Learned estimates of DFT results for known or invented materials

ML-r2SCAN+rVV10 predicts that YSbSe$_{4}$ [Pc] has an estimated electronic band gap of 0.51 eV.

ML-r²SCAN predicts that SrZr3 [R-3m] has an estimated electronic band gap of 0.00 eV.

ML-r²SCAN predicts that Na$_{2}$Fe$_{2}$F$_{7}$ [Imma] has an estimated electronic band gap of 0.04 eV.

ML-r2SCAN+rVV10 predicts that Mn$_{2}$V$_{2}$NiO$_{8}$ [P-1] has an estimated electronic band gap of 1.23 eV.